Machine-learning estimates, not calculations

The Se-Sr pair (Se_O–Sr_Hf) in HfO2 [#29] was studied in ML-estimated HSE06 hybrid DFT, where its binding energy Eb for Se_O^1- + Sr_Hf^2- -> (Se_O-Sr_Hf)^3- (positive = bound) equals 0.22 eV.